{"compound": "Pb3Mg3(SeO6)(AsO4)2", "space_group": "P321", "method": "ML-r²SCAN", "remark": "without LO-TO splitting", "highest optical phonon frequency at Γ [cm⁻¹]": 898}
{"compound": "beryllium polonide", "space_group": "F4̄3m, No. 216", "system": "hydrogen at an interstitial site (Hᵢ)", "method": "an ML model of the study of a defect (r2SCAN+rVV10, against HSE06's band edges)", "remark": "further charges may be stable", "defect formation energy at mid-gap under the most favorable growth conditions [eV]": 1.37}
{"compound": "c-BN(110)/Ru(101̄1) junction, lattice match 2", "method": "ML-r2SCAN+rVV10", "remark": "this method failed a lab check", "interfacial work of separation [J/m²]": 2.75}
{"compound": "SiTiTaON glass (14.7 at.% Si, 14.3 at.% Ti, 6.8 at.% Ta, 42.3 at.% O and 21.8 at.% N)", "method": "ML-r²SCAN", "remark": "a learned potential made the glass", "formation energy [eV per atom]": -2.24}
{"compound": "SrCa₂Pd₂ intermetallic", "space_group": "P4/mbm, No. 127", "method": "ML-r²SCAN", "estimated energy band gap [eV]": 0.00}
{"compound": "RhNb3", "space_group": "Im-3", "method": "ML-r2SCAN+rVV10", "rigidity modulus [GPa]": 90}
{"compound": "InGa3P4", "space_group": "P-43m", "system": "N on P's site, in the growth that favours it most", "method": "ML-r2SCAN with HSE06 band edges", "remark": "further charges may be stable", "defect formation energy E^f for a mid-gap Fermi level [eV]": 1.47}
{"compound": "La₆Tl₂Zn₁₇Ir intermetallic", "space_group": "P3̄m1, No. 164", "method": "ML-r²SCAN", "estimated energy band gap [eV]": 0.00}
{"compound": "potassium tetrachloroplatinate", "space_group": "P4/mmm, No. 123", "system": "potassium vacancy hopping, ion charge: 1, path: the easiest", "method": "ML-r2SCAN+rVV10 on a learned potential's paths", "barrier height for migration [eV]": 0.58}
{"compound": "Ru(0001)–Ta₂C(011̄1) interface", "method": "ML-r2SCAN+rVV10", "remark": "this method failed a lab check", "interfacial work of separation [J/m²]": 4.83}
{"compound": "vanadium molybdenum germanide V₅MoGe₂", "space_group": "P4̄m2, No. 115", "method": "ML-r²SCAN", "rigidity modulus [GPa]": 95}
{"compound": "barium palladium platinum germanide BaPdPtGe₂", "space_group": "I4̄m2, No. 119", "system": "neutral germanium vacancy (VGe), Ge-rich conditions", "method": "ML-r²SCAN", "defect formation enthalpy ΔHf [eV]": 1.37}